Neural-network predictions for known or invented materials (not first-principles results):

When melt-quenched amorphous La2O3–TiO2–Ta2O5 (58.2 mol% La2O3, 36.1 mol% TiO2, 5.7 mol% Ta2O5) is calculated with ML-r2SCAN with HSE06's shift (remark: a learned potential made the glass; this method failed a lab check), the predicted Tauc band gap is 4.72 eV. We ran ML-r2SCAN with HSE06's shift on melt-quenched amorphous HfO2–SrO–SiO2–Y2O3 (60.8 mol% HfO2, 18.6 mol% SrO, 17.5 mol% SiO2, 3.1 mol% Y2O3) (remark: a learned potential made the glass; this method failed a lab check) and found that its predicted Tauc band gap is 5.69 eV. When amorphous Si86Al9Mg5 oxide is calculated with ML-r2SCAN with HSE06's shift (remark: a learned potential made the glass; this method failed a lab check), the predicted Tauc band gap is 7.23 eV. We ran ML-r2SCAN with HSE06's shift on melt-quenched amorphous Zr18Ge57Si25 (at.%) (remark: a learned potential made the glass; this method failed a lab check) and found that its predicted Tauc band gap is 1.26 eV. When melt-quenched amorphous SnO2–SiO2 (86 mol% SnO2, 14 mol% SiO2) is calculated with ML-r2SCAN with HSE06's shift (remark: a learned potential made the glass; this method failed a lab check), the predicted Tauc band gap is 2.46 eV. When amorphous Ta31Mg24Si25Nb20 oxide is calculated with ML-r2SCAN with HSE06's shift (remark: a learned potential made the glass; this method failed a lab check), the predicted Tauc band gap is 4.62 eV. When melt-quenched amorphous HfO2–Al2O3–Ta2O5 (80.2 mol% HfO2, 14.4 mol% Al2O3, 5.4 mol% Ta2O5) is calculated with ML-r2SCAN with HSE06's shift (remark: a learned potential made the glass; this method failed a lab check), the predicted Tauc band gap is 5.18 eV. When melt-quenched amorphous Ge12Sb12Te41Se35 (at.%) is calculated with ML-r2SCAN with HSE06's shift (remark: a learned potential made the glass; this method failed a lab check), the predicted Tauc band gap is 0.90 eV. We ran ML-r2SCAN with HSE06's shift on amorphous Ge22As7Te39Se32 (remark: a learned potential made the glass; this method failed a lab check) and found that its predicted Tauc band gap is 0.93 eV. When melt-quenched amorphous SiO2–GeO2–Al2O3 (50.9 mol% SiO2, 33.5 mol% GeO2, 15.6 mol% Al2O3) is calculated with ML-r2SCAN with HSE06's shift (remark: a learned potential made the glass; this method failed a lab check), the predicted Tauc band gap is 5.32 eV. We ran ML-r2SCAN with HSE06's shift on melt-quenched amorphous Hf0.78Y0.22O1.11N0.52 (remark: a learned potential made the glass; this method failed a lab check) and found that its predicted Tauc band gap is 3.59 eV. When amorphous Sn15Ge32Te53 is calculated with ML-r2SCAN with HSE06's shift (remark: a learned potential made the glass; this method failed a lab check), the predicted Tauc band gap is 0.32 eV. When melt-quenched amorphous Sc2O3–SiO2 (35.1 mol% Sc2O3, 64.9 mol% SiO2) is calculated with ML-r2SCAN with HSE06's shift (remark: a learned potential made the glass; this method failed a lab check), the predicted Tauc band gap is 5.93 eV. We ran ML-r2SCAN with HSE06's shift on melt-quenched amorphous Ga5Te44Se51 (at.%) (remark: a learned potential made the glass; this method failed a lab check) and found that its predicted Tauc band gap is 0.74 eV. We ran ML-r2SCAN with HSE06's shift on melt-quenched amorphous Sn27Ge17S56 (at.%) (remark: a learned potential made the glass; this method failed a lab check) and found that its predicted Tauc band gap is 1.50 eV. When melt-quenched amorphous Al17P18Se65 (at.%) is calculated with ML-r2SCAN with HSE06's shift (remark: a learned potential made the glass; this method failed a lab check), the predicted Tauc band gap is 1.79 eV.